Values estimated by a neural network for real and hypothetical materials:

According to ML-r2SCAN, Ta6Zn4Cu2Ni15Sn6 (#166) has a highest magnetic moment on any atom of 0.27 μB.